Estimated by a model fitted to DFT

Within surrogate r2SCAN+rVV10, Pd4S (001) (P-42_1c) on a Cu3Au (100) (Pm-3m) substrate is found to have a work of separation of 3.89 J m-2.
Within surrogate r2SCAN+rVV10, Nb3Si2 (110) (P4/mbm) on a BaPd (010) (Cmcm) substrate is found to have a work of separation of 1.74 J m-2.